Surrogate-model predictions

When substitutional S on the O site and In on the Ti sublattice on neighbouring sites in rutile (TiO2) is calculated with surrogate HSE06 (remark: shallow levels aren't counted), the transition level below conduction band (+1/-1) is 1.82 eV.
When a nearest-neighbor pair of a Te atom occupying a Si site and a Cd_Si substitution in diamond cubic Si [Fd-3m] is calculated with ML-predicted HSE06, the binding energy in the neutral charge state is 2.77 eV.
When the Li_Ga-O_i complex in hexagonal GaN is calculated with estimated HSE06, the Fermi-level-dependent binding energy at the conduction band's bottom is -0.4 eV.
When a complex of O replacing an As atom and an extra, interstitial Fe atom in ZB GaAs is calculated with estimated HSE06 (remark: shallow levels aren't counted), the ε(0/-1) measured down from the conduction band edge is 0.31 eV.
When Be on Si's site next to a vacancy of O in low quartz (SiO2) is calculated with ML-estimated HSE06 (remark: shallow levels aren't counted), the +1/0 level relative to the VBM is 1.7 eV.
We ran ML-estimated r2SCAN on interstitial nickel diffusion in SiC [P63mc] (4H, charge +2) and found that its kinetic barrier to long-range diffusion is 2.27 eV.
When Sc on Hf's site next to interstitial Ni in monoclinic HfO2 is calculated with estimated HSE06 (remark: shallow levels aren't counted), the thermodynamic +2/+1 level above the valence band is 1.37 eV.
We ran estimated HSE06 on interstitial Ge in the -2 charge state in θ-Al2O3 and found that its energy barrier for diffusion (excluding formation) is 0.63 eV.
We ran surrogate HSE06 on F on P's site next to Na on Ga's site in zinc-blende GaP and found that its binding energy of the 0 complex is 2.87 eV.
We ran surrogate HSE06 on a single Be interstitial in the first coordination shell of Be on the Al sublattice in wurtzite AlN (remark: shallow levels aren't counted) and found that its distance of the +1/-1 level below the conduction band is 0.89 eV.
We ran ML-HSE06 on fluorine substituting for oxygen paired with magnesium substituting for germanium in quartz-type GeO2 (remark: shallow levels aren't counted) and found that its +1/0 charge-state transition energy above the VBM is 1.83 eV.
We ran ML-predicted HSE06 hybrid DFT on a complex of a S dopant on an O site and a vanadium interstitial defect in bixbyite indium oxide (remark: shallow levels aren't counted) and found that its transition level above valence band (+2/+1) is 2.21 eV.
We ran surrogate r2SCAN on the Zr interstitial [+4] in WS2 [P63/mmc] (bulk 2H) and found that its migration barrier is 1.47 eV.
We ran surrogate HSE06 on Cu in place of one Zn atom paired with an extra, interstitial Be atom in wurtzite ZnO and found that its binding energy (Fermi level at the conduction band's bottom) is 1.59 eV.
We ran ML-HSE06 on Hf occupying one Ga site in the first coordination shell of P at a site normally held by O in β-Ga2O3 and found that its defect-pair binding energy for Hf_Ga(+1) + P_O(+3) → Hf_Ga–P_O(+4) is -1.41 eV.
We ran ML-estimated HSE06 on the interstitial Pd atom in charge state +1 in diamond and found that its migration barrier is 2.66 eV.
When Fe in place of one Zr atom next to an extra, interstitial Li atom in HfZrO4 [Pc] (an ordered alloy) is calculated with ML-predicted HSE06 (remark: shallow levels aren't counted), the transition level above valence band (+1/0) is 0.98 eV.
When a Se atom occupying a P site paired with W in place of one In atom in zinc-blende InP [F-43m] is calculated with ML-predicted HSE06, the binding energy evaluated at mid-gap is -0.08 eV.
We ran ML-predicted HSE06 on interstitial O in the first coordination shell of substitutional Te on the Ge site in germanium and found that its energy released by the reaction Te_Ge(+2) + O_i(0) → Te_Ge–O_i(+2) is 0.11 eV.
We ran ML-predicted HSE06 on the C_N-Mg_Si complex in beta-Si3N4 and found that its energy released by the reaction C_N(0) + Mg_Si(-1) → C_N–Mg_Si(-1) is 0.97 eV.